We used a machine-learned model to estimate what the named method would give for every value below; these are not calculations or measurements. Some random noise has been added.

The short answer is that the ML-estimated r2SCAN+rVV10 relaxed separation energy per unit area for Pd(111) on SrSnO3(001) with 10.8 atoms/nm² of Cl trapped beneath the film (remark: this method failed a lab check: a work of adhesion's change between two substrates) is 0.8 J/m².
With exchange and correlation described by ML-estimated DFT (r2SCAN), the film-substrate work of separation (including relaxation, with the impurity remaining on the surface where it is more stable) for an interface holding N at 14.0 atoms per nm² between Cu(111) and NiGe(011) (remark: not checked against measurements) is about 0.03 J/m².
For Y(0001) on MgO(001) with 6.8e14 atoms/cm² of B where the two meet (remark: this method failed a lab check: a work of adhesion's change between two substrates), the work of separation (relaxed, with the impurity staying on whichever surface gives the lower energy) expected from ML-estimated r2SCAN+rVV10 is 0.8 J/m².
For the work of adhesion (energy per area to part the interface into relaxed surfaces, leaving the impurity where the energy is lower) for TiAl(101) on Ti2N(101) with 8.8e14 atoms/cm² of O trapped beneath the film (remark: not checked against measurements), the ML-estimated DFT (r2SCAN) value is about 2.0 J/m².
ML-estimated r2SCAN+rVV10 | the Rh(001)/O-terminated PdCoO2(0001) boundary decorated with 4.9 atoms of Zr per square nanometre (remark: this method has passed no lab check, and failed one on pairs that react) | relaxed film-substrate work of separation | 4.6 J/m²
The ML-estimated DFT (r2SCAN) interfacial work of separation for Pd(111) on baddeleyite-type ZrO2(-111) with 3.0e14 F atoms per square centimetre between them (remark: not checked against measurements) is 1.09 J/m².
If ML-estimated r2SCAN+rVV10 is used for Pd(111) in contact with Si2N2O(110) across an interface containing 7.9 atoms of B per square nanometre (remark: this method failed its lab check), the resulting relaxed separation energy per unit area is about 1.9 J/m².
Here the film-substrate work of separation (including relaxation, with the impurity remaining on the surface where it is more stable) for Al-terminated V2AlC(0001) coated with Bi(0001), with 2.29 ML of F at the boundary (remark: this method has passed no lab check, and failed one on pairs that react) is given by ML-estimated r2SCAN+rVV10 as 0.4 J/m².
ML-estimated DFT (r2SCAN) predicts the separation energy per unit area (after relaxation, impurity kept on the side that minimizes the energy) for the Sn(100)-on-Ta2O5(100) interface carrying a sheet density of 8.4e14 S atoms per cm² (remark: not checked against measurements) to be 0.3 J/m².
The ML-estimated DFT (r2SCAN) data give the impurity-modified work of separation for the Ir(001)/RuB2(110) boundary decorated with 4.6e14 O atoms per square centimetre (remark: not checked against measurements) as about 1.63 J/m².
The short answer is that the ML-estimated DFT (r2SCAN) relaxed interfacial work of separation for TiN(001) in contact with MgO(110) across an interface containing Si at an areal density of 6.7 nm^-2 (remark: not checked against measurements) is 0.79 J/m².
At the ML-estimated r2SCAN+rVV10 level, the work of separation (relaxed separated slabs minus the joined interface, per unit area, with the impurity on its preferred side) for an overlayer of Cu(001) on V2C(111) with 3/4 ML of Cl at the buried interface (remark: this method has passed no lab check, and failed one on pairs that react) is 0.8 J/m².
For Os(0001) on rutile-type GeO2(110) with C at a dose of 1.4e14 cm^-2 trapped beneath the film (remark: not checked against measurements), the relaxed interfacial work of separation at the ML-estimated DFT (r2SCAN) level of theory is 0.6 J/m².
Based on ML-estimated DFT (r2SCAN), the relaxed film-substrate work of separation for a layer of Au(001) on a substrate of CoSi(110) with 8.6e14 Ti atoms per square centimetre sandwiched between them (remark: not checked against measurements) is estimated at 3.17 J/m².
ML-estimated DFT (r2SCAN) work of separation for CuAu(101) on Zr-terminated ZrB2(0001) with F impurities at 9.0e14 cm⁻² trapped beneath the film (remark: not checked against measurements): about 0.06 J/m².
For Pd-terminated PdCoO2(0001) coated with Au(111), with N impurities at 6.3e14 cm⁻² at the boundary (remark: this method has passed no lab check, and failed one on pairs that react), ML-estimated r2SCAN+rVV10 gives the relaxed film-substrate work of separation as 1.3 J/m².
